Approximate values: calculated results with some random noise added.

Modelling an interstitial oxygen impurity at the film-substrate interface of Si0.75Ge0.25 on Si(110) (1.19×10¹⁴ per cm²) (remark: the alloy is an ordered stand-in) with approximate r2SCAN, one finds that the shift of the band offsets (Si0.75Ge0.25 less Si) is 0.0 eV.
For interfacial Ga-site B in the InAs/GaSb(001) heterostructure (1.33×10¹⁴ per cm²), we find the approximate HSE06 shift of the band offsets (InAs less GaSb) to be about -0.03 eV.
With approximate r2SCAN, the shift of the band offsets (Si0.75Ge0.25 less Si) for Pb in place of Ge or Si at the interface of Si0.75Ge0.25 on Si(001) (0.84×10¹⁴ per cm²) (remark: the alloy is an ordered stand-in) is about -0.01 eV.
For Sn_Ge or Sn_Si at the Si0.5Ge0.5/Si(001) interface (0.84×10¹⁴ per cm²) (remark: the alloy is an ordered stand-in), the shift of the band offsets (Si0.5Ge0.5 less Si) expected from approximate r2SCAN is about -0.01 eV.
Turning to indium sitting on aluminum or gallium sites where the Al0.25Ga0.75N layer meets the underlying GaN(0001) (2.85×10¹⁴ per cm²), the approximate HSE06 shift of the band offsets (Al0.25Ga0.75N less GaN) amounts to -0.14 eV.
Using approximate HSE06, we find that the shift of the band offsets (In0.5Ga0.5As less InP) for Fe in place of Ga or In at the interface of In0.5Ga0.5As on InP(001) (1.43×10¹⁴ per cm²) is about 0.0 eV.
The approximate r2SCAN result for the shift of the band offsets (Ge less Si) of tin substituted for germanium or silicon at the interface of Ge grown on Si(111) (1.95×10¹⁴ per cm²) is about 0.0 eV.
[approximate r2SCAN] The shift of the band offsets (AlN less GaN) for interfacial N-site Sb in the AlN/GaN(0001) heterostructure (0.71×10¹⁴ per cm²) is about -0.06 eV.
